Surrogate-model predictions

{"compound": "monoclinic MgWO4(010)/orthorhombic Ca2Si(100) interface", "method": "ML-estimated r2SCAN+rVV10", "ideal work of separation [J m-2]": 0.95}
{"compound": "C2/m TiO(20-1) on P4/mmm Sr2Nb5O9(001)", "method": "ML-estimated r2SCAN+rVV10", "ideal work of separation [J m-2]": 2.53}
{"compound": "hexagonal Sc5Ge3(10-10)/hexagonal Hf5Al3N(10-10) interface", "method": "ML-estimated r2SCAN+rVV10", "ideal work of separation [J m-2]": 3.7}
{"compound": "cubic V3Ge(110)/rhombohedral Bi(01-12) interface", "method": "ML-estimated r2SCAN+rVV10", "ideal work of separation [J m-2]": 2.74}
{"compound": "tetragonal FePt(101)/trigonal CaZn2As2(0001) interface", "method": "ML-estimated r2SCAN+rVV10", "remark": "this method failed a lab check: work of separation", "ideal work of separation [J m-2]": 1.74}
{"compound": "R-3c LaAlO3(0001) on Pnma YFeO3(110)", "method": "ML-estimated r2SCAN+rVV10", "ideal work of separation [J m-2]": 3.95}
{"compound": "P6/mmm SrAg5(11-21) on P21/m TiS3(10-1)", "method": "ML-estimated r2SCAN+rVV10", "remark": "this method failed a lab check: work of separation", "ideal work of separation [J m-2]": 1.15}
{"compound": "hexagonal Zr(10-10)/monoclinic Pd5B2(100) interface", "method": "ML-estimated r2SCAN+rVV10", "ideal work of separation [J m-2]": 4.66}